Rough figures, taken from calculations and perturbed at random

Formula & Symmetry & Case & Theory & Remark & Result \\
\hline
diamond cubic Si & - & In$_{Si}$–Se$_{Si}$ & approximate DFT-HSE06 & - & E$_b$ (positive if bound) for neutral defects 1.98 eV \\
2H-WS2 & P63/mmc & Mo on W's site next to interstitial H & approximate DFT-HSE06 & - & E$_b$ (positive if bound) for Fermi energy at mid-gap -0.09 eV \\
cuprite (Cu$_2$O) & - & Cl$_{O}$–Zn$_{Cu}$ & approximate DFT-HSE06 & the host may rearrange around Cl_O–Zn_Cu(-2); the host may rearrange around Cl_O(-1) & E$_b$ (positive if bound) for Cl$_{O}$′ + Zn$_{Cu}$′ -> (Cl$_{O}$-Zn$_{Cu}$)′′ 0.64 eV \\
InGaZnO4 & P2/m & Sn on Ga's site next to W on In's site, an ordered alloy & approximate DFT-HSE06 & Sn_Ga–W_In(+2) can rearrange into a lower defect & E$_b$ (positive if bound) for Sn$_{Ga}^{•}$ + W$_{In}^{•}$ -> (Sn$_{Ga}$-W$_{In}$)$^{••}$ -0.27 eV \\
diamond (C) & - & P$_{C}$–H$_{i}$ & approximate DFT-HSE06 & P_C–H_i(+2) is lower with its parts further apart & E$_b$ (positive if bound) for P$_{C}^{•}$ + H$_{i}^{•}$ -> (P$_{C}$-H$_{i}$)$^{••}$ -0.99 eV \\
monoclinic HfO$_2$ & - & Sr$_{Hf}$–F$_{i}$ & approximate DFT-HSE06 & Sr_Hf–F_i can rearrange into a lower defect; F_i can rearrange into a lower defect & E$_b$ (positive if bound) for Sr$_{Hf}$′′ + F$_{i}$′ -> (Sr$_{Hf}$-F$_{i}$)′′′ 0.51 eV \\
wurtzite GaN & - & C$_{Ga}$–Sn$_{Ga}$ & approximate DFT-HSE06 & - & E$_b$ (positive if bound) for Fermi energy at the conduction band edge 1.49 eV \\
2H-WSe$_2$ & P6$_3$/mmc & O$_{Se}$–Ta$_{W}$ & approximate DFT-HSE06 & - & E$_b$ (positive if bound) for Fermi energy at the valence band edge 0.61 eV \\